Machine-learning estimates for materials that may not exist.

## CsAsTe2 (space group P2_1/c), at 300 K
ML-r²SCAN+rVV10 results
percentage contribution of four-phonon processes to the scattering of heat-carrying phonons: 14

## Ni3Te2Se (space group Immm)
ML-r²SCAN+rVV10 results
cohesive energy Ec including the spin-orbit interaction: 3.7 eV per atom

## Ba3HgPt8 (space group R3m)
ML-r²SCAN results
λ at the reflectance dip: 465 nm

## YAl2C2 (space group I-42m)
ML-r²SCAN results
elastic constant C44: 98 GPa

## Sr2Pt4SnSb3 (space group P-4m2)
ML-r²SCAN results
absorption cross section per unit volume of a small sphere in water from 400 to 700 nm: 25 μm²/μm³

## Ti4In3Al (space group P4/mmm)
ML-r²SCAN results
λ at the reflectance dip: 481 nm

## ThOS(001)/ZnGeP2(110)
ML-r²SCAN+rVV10 with HSE06 band edges results
electron barrier from ZnGeP2 into ThOS: -1.5 eV

## FeIr5Zn6 (space group P2/m)
ML-r²SCAN results
imaginary dielectric function ε2 (interband only) at 1 eV: 29